# Surrogate-model predictions for known or invented materials (not first-principles results)

Ba6Sr5Zn2Ni6 (space group F-43m, No. 216) by ML-DFT-r2SCAN -> bulk elastic modulus 23.2 GPa
Hf (0001)/1L-WSe2 contact by ML-r2SCAN+rVV10 -> unrelaxed separation energy per unit area 1.67 J/m^2